These calculated values have been blurred a little, so none is exact

We ran approximate HSE on sulfur on a lattice site adjacent to nitrogen on a lattice site in cubic diamond (C) (remark: N_C–S_C(-1) has rearranged away from the named sites) and found that its association energy for N_C (q = -1) + S_C (q = 0) ⇌ (N_C–S_C) (q = -1) (energy cost of separating the pair) is 3.24 eV.
We ran approximate HSE on a tin-on-hafnium substitution adjacent to a calcium-on-hafnium substitution in baddeleyite-type HfO2 and found that its association energy for Fermi level in the middle of the gap (energy cost of separating the pair) is 0.03 eV.
When a carbon-on-gallium substitution adjacent to a carbon-on-gallium substitution in GaN is calculated with approximate HSE, the association energy for C_Ga (q = +1) + C_Ga (q = +1) + 4 e⁻ ⇌ (C_Ga–C_Ga) (q = -2) (energy cost of separating the pair) is 2.58 eV.
We ran approximate HSE on a titanium-on-aluminum substitution adjacent to a silicon-on-aluminum substitution in AlN and found that its association energy for Si_Al (q = +1) + Ti_Al (q = -1) + e⁻ ⇌ (Si_Al–Ti_Al) (q = -1) (energy cost of separating the pair) is 0.3 eV.
We ran approximate HSE on Ga on As's site next to a vacancy of As in zinc-blende GaAs in F-43m (remark: Ga_As–v_As can rearrange into a lower defect; v_As can rearrange into a lower defect) and found that its association energy for neutral defects (energy cost of separating the pair) is 1.39 eV.
When a chlorine-on-selenium substitution adjacent to a chlorine-on-selenium substitution in 2H-WSe2 is calculated with approximate HSE, the association energy for Cl_Se (q = 0) + Cl_Se (q = 0) ⇌ (Cl_Se–Cl_Se) (q = 0) (energy cost of separating the pair) is 0.74 eV.
When sulfur on a lattice site adjacent to platinum on a lattice site in Si is calculated with approximate HSE, the association energy for Pt_Si (q = 0) + S_Si (q = +1) ⇌ (Pt_Si–S_Si) (q = +1) (energy cost of separating the pair) is 1.53 eV.
When a phosphorus-on-carbon substitution adjacent to an arsenic-on-silicon substitution in 4H-SiC in #186 is calculated with approximate HSE (remark: As_Si–P_C(0) can rearrange into a lower defect), the association energy for neutral defects (energy cost of separating the pair) is 0.71 eV.